Surrogate-model predictions

{"formula": "diamond-cubic Ge", "sg": "Fd-3m", "case": "Pd on Ge's site next to interstitial F", "xc": "ML-estimated HSE06 hybrid DFT", "binding energy E_b for neutral pair from neutral constituents (positive means attraction) [eV]": 0.71}
{"formula": "monoclinic HfO2", "sg": "P21/c", "case": "F on O's site next to interstitial K", "xc": "ML-estimated HSE06 hybrid DFT", "binding energy E_b for Fermi level at the host's own trapped hole's level (positive means attraction) [eV]": -0.14}
{"formula": "cassiterite (tin dioxide)", "case": "defect pair of a titanium atom occupying a tin lattice site and interstitial cobalt", "xc": "ML-predicted HSE06 hybrid DFT", "binding energy E_b for Ti_Sn× + Coᵢ••• → (Ti_Sn-Coᵢ)••• (positive means attraction) [eV]": 0.57}
{"formula": "fluorite calcium fluoride", "case": "defect pair of a nitrogen atom occupying a fluorine lattice site and interstitial sodium", "xc": "estimated HSE06 hybrid DFT", "binding energy E_b for N_F••• + Naᵢ• → (N_F-Naᵢ)•••• (positive means attraction) [eV]": -1.15}
{"formula": "4H-silicon carbide", "case": "defect pair of a selenium atom occupying a carbon lattice site and a silicon vacancy defect", "xc": "surrogate HSE06 hybrid DFT", "binding energy E_b for Fermi level in the middle of the gap (positive means attraction) [eV]": 4.07}
{"formula": "cubic diamond (carbon)", "case": "defect pair of a silver substitutional and interstitial hydrogen", "xc": "ML-estimated HSE06 hybrid DFT", "binding energy E_b for neutral pair from neutral constituents (positive means attraction) [eV]": 3.53}
{"formula": "boron nitride", "sg": "F4̄3m, No. 216", "case": "defect pair of a barium atom occupying a boron lattice site and a phosphorus atom occupying a nitrogen lattice site", "xc": "ML-HSE06 hybrid DFT", "binding energy E_b for Ba_B• + P_N•• → (Ba_B-P_N)••• (positive means attraction) [eV]": 2.51}
{"formula": "diamond cubic Si", "sg": "Fd-3m", "case": "Ti on Si's site next to interstitial N", "xc": "ML-estimated HSE06 hybrid DFT", "binding energy E_b for Fermi level in the middle of the gap (positive means attraction) [eV]": 0.7}
{"formula": "hexagonal lanthanum oxide", "case": "defect pair of a fluorine atom occupying an oxygen lattice site and a magnesium atom occupying a lanthanum lattice site", "xc": "ML-estimated HSE06 hybrid DFT", "binding energy E_b for Fermi level at the conduction band minimum (positive means attraction) [eV]": 0.26}
{"formula": "cubic boron arsenide", "case": "defect pair of a tantalum atom occupying a boron lattice site and interstitial nickel", "xc": "ML-predicted HSE06 hybrid DFT", "binding energy E_b for Fermi level in the middle of the gap (positive means attraction) [eV]": 0.25}
{"formula": "cuprite cuprous oxide", "case": "defect pair of an oxygen vacancy defect and interstitial lithium", "xc": "estimated HSE06 hybrid DFT", "binding energy E_b for Vac_O× + Liᵢ• → (Vac_O-Liᵢ)• (positive means attraction) [eV]": 0.24}
{"formula": "Si2N2O", "sg": "Cmc21", "case": "Li on Si's site next to Ti on Si's site", "xc": "ML-estimated HSE06 hybrid DFT", "binding energy E_b for Li_Si′′′ + Ti_Si′ → (Li_Si-Ti_Si)′′′′ (positive means attraction) [eV]": -1.61}
{"formula": "bixbyite In2O3", "sg": "Ia-3", "case": "P on In's site next to interstitial H", "xc": "ML-HSE06 hybrid DFT", "binding energy E_b for P_In× + Hᵢ• → (P_In-Hᵢ)• (positive means attraction) [eV]": 1.13}
{"formula": "zinc-blende GaAs", "sg": "F-43m", "case": "Lu on Ga's site next to interstitial Cr", "xc": "ML-HSE06 hybrid DFT", "binding energy E_b for Fermi level at the conduction band minimum (positive means attraction) [eV]": 0.23}
{"formula": "alpha-alumina", "sg": "R3̄c, No. 167", "case": "defect pair of an oxygen-on-aluminum antisite and a zinc atom occupying an aluminum lattice site", "xc": "surrogate HSE06 hybrid DFT", "binding energy E_b for O_Al• + Zn_Al′ → (O_Al-Zn_Al)× (positive means attraction) [eV]": 0.85}
{"formula": "ordered Hf₀.₅Zr₀.₅O₂", "sg": "Pc, No. 7", "case": "defect pair of a copper atom occupying a zirconium lattice site and a zirconium vacancy defect, ordered alloy structure", "xc": "ML-estimated HSE06 hybrid DFT", "binding energy E_b for Cu_Zr× + Vac_Zr× → (Cu_Zr-Vac_Zr)× (positive means attraction) [eV]": 1.23}
{"formula": "wurtzite GaN", "sg": "P63mc", "case": "Hf on Ga's site next to Ta on Ga's site", "xc": "ML-estimated HSE06 hybrid DFT", "binding energy E_b for Hf_Ga• + Ta_Ga• → (Hf_Ga-Ta_Ga)•• (positive means attraction) [eV]": -0.22}
{"formula": "rhombohedral lanthanum aluminate", "case": "defect pair of a potassium atom occupying a lanthanum lattice site and an aluminum vacancy defect", "xc": "ML-HSE06 hybrid DFT", "binding energy E_b for K_La′′ + Vac_Al′ → (K_La-Vac_Al)′′′ (positive means attraction) [eV]": 0.11}
{"formula": "2H-molybdenum disulfide", "case": "defect pair of a fluorine atom occupying a sulfur lattice site and interstitial iron", "xc": "surrogate HSE06 hybrid DFT", "binding energy E_b for F_S′ + Feᵢ× → (F_S-Feᵢ)′ (positive means attraction) [eV]": 0.93}
{"formula": "aluminum nitride", "case": "defect pair of a lithium atom occupying an aluminum lattice site and a manganese atom occupying an aluminum lattice site", "xc": "ML-estimated HSE06 hybrid DFT", "binding energy E_b for Li_Al′′ + Mn_Al′ → (Li_Al-Mn_Al)′′′ (positive means attraction) [eV]": -1.06}
{"formula": "rutile titanium dioxide", "case": "defect pair of a beryllium atom occupying a titanium lattice site and a gallium atom occupying a titanium lattice site", "xc": "ML-HSE06 hybrid DFT", "binding energy E_b for Fermi level at the host's own trapped hole's level (positive means attraction) [eV]": 0.59}
{"formula": "zinc-blende ZnSe", "sg": "F-43m", "case": "Cd on Zn's site next to interstitial F", "xc": "surrogate HSE06 hybrid DFT", "binding energy E_b for Cd_Zn× + Fᵢ• → (Cd_Zn-Fᵢ)• (positive means attraction) [eV]": 0}
{"formula": "β-silicon nitride", "case": "defect pair of a boron atom occupying a silicon lattice site and an yttrium atom occupying a silicon lattice site", "xc": "estimated HSE06 hybrid DFT", "binding energy E_b for Fermi level in the middle of the gap (positive means attraction) [eV]": -0.23}
{"formula": "monoclinic gallium oxide", "case": "defect pair of a boron atom occupying a gallium lattice site and a nitrogen atom occupying an oxygen lattice site", "xc": "ML-estimated HSE06 hybrid DFT", "binding energy E_b for Fermi level in the middle of the gap (positive means attraction) [eV]": 0.2}